The following values are all machine-learning estimates of the named functional's results, rather than calculations or measurements. Some random noise has been added.

With the ML-predicted HSE06 functional, the defect-defect binding energy for the first-neighbour pair formed by a single Ti interstitial and substitutional Ge in silicon (remark: all defects neutral) works out to 0.1 eV.
The predicted defect-pair binding energy for the 1NN complex of an extra Cr atom between lattice sites with a single F atom replacing Ge in germanium (remark: all defects neutral), using ML-predicted HSE06, is 2.4 eV.
In ML-predicted HSE06, the pair dissociation energy (energy needed to split the neutral pair into isolated neutral defects) associated with interstitial Ag with substitutional N on the Si site as its nearest neighbour in SiGe (F-43m) is 1.08 eV.
The binding energy for a complex of Si on a host lattice site and one Na atom in place of a host Ge atom at nearest-neighbour separation in Ge (Fd-3m) (remark: all defects neutral), according to ML-predicted HSE06, is 0.3 eV.
System: Cu at an interstitial site directly beside an extra Hf atom between lattice sites in silicon; functional: ML-predicted HSE06; binding energy (neutral pair relative to its separate neutral parts, positive if bound): 1.24 eV.
In the ML-predicted HSE06 description of the BeBi2V complex in germanium, the total binding energy (energy released on assembling the neutral cluster from isolated neutral defects) is about 4.11 eV.
Note on the Zn3BeV cluster in Si (Fd-3m): total binding energy (fully separated minus clustered, neutral charge states throughout) with ML-predicted HSE06 is 6.65 eV.
For the N_i defect attached to a monovacancy with two B substituted in its first shell in Si (remark: all defects neutral), the binding energy of the added interstitial at the ML-predicted HSE06 level of theory is 3.4 eV.
The ML-predicted HSE06 functional places the capture energy (drop in energy on adding one neutral interstitial to the neutral cluster) for the complex formed when one F atom in an interstitial position joins the vacancy-centred S3V cluster in Si at 3.7 eV.
